Estimated by a model fitted to DFT

- cubic LaRh2(111) grown on tetragonal TiAl(001): estimated r²SCAN+rVV10 work of separation 3.29 J/m²
- tetragonal Bi2O2Se(103) grown on monoclinic Bi2In4S9(100): estimated r²SCAN+rVV10 work of separation 0.48 J/m²
- cubic BaNbO3(110) grown on hexagonal Zn(0001): estimated r²SCAN+rVV10 work of separation 0.74 J/m²
- monoclinic TaAs2(20-1) grown on cubic YbHg(100): estimated r²SCAN+rVV10 work of separation 2.63 J/m²
- Fm-3m HfC(100) on Pm-3m Ti3AlN(100): estimated r²SCAN+rVV10 work of separation 2.39 J/m²
- face-centered cubic Pd(111) grown on rhombohedral Bi2Se3(0001): estimated r²SCAN+rVV10 (remark: this method failed a lab check: work of separation) work of separation 1.41 J/m²
- Pnnm FeP2(001) on R-3m LiCoO2(0001): estimated r²SCAN+rVV10 work of separation 1.25 J/m²
- CuZn(110) on MoN-ended MoN(11−20) (δ-MoN structure): estimated r²SCAN+rVV10 (remark: this method has passed no lab check, and failed one on pairs that react) work of separation 2.63 J/m²
- R-3c Ni3C(01-12) on P-31m CaSb2O6(11-20): estimated r²SCAN+rVV10 (remark: this method failed a lab check: work of separation) work of separation 2.31 J/m²
- cubic FeNi3(100) grown on hexagonal NiAs(10-11): estimated r²SCAN+rVV10 work of separation 3.72 J/m²
- Pm-3m HfRu(100) on P42/mnm ZnF2(110): estimated r²SCAN+rVV10 (remark: this method failed a lab check: work of separation) work of separation 2.91 J/m²
- I4/mcm Zr2Si(101) on Cmcm Hf3AlN(001): estimated r²SCAN+rVV10 work of separation 2.94 J/m²
- tetragonal Ir3Si(001) grown on MgCu2-type NdPt2(100): estimated r²SCAN+rVV10 work of separation 4.33 J/m²
- scheelite HfGeO4(112) grown on tetragonal CaO2(001): estimated r²SCAN+rVV10 work of separation 1.03 J/m²
- I41/amd MoB(001) on Fm-3m BaTe(100): estimated r²SCAN+rVV10 (remark: this method failed a lab check: work of separation) work of separation 0.91 J/m²
- orthorhombic Al2TiO5(010) grown on cubic SrF2(110): estimated r²SCAN+rVV10 work of separation 0.86 J/m²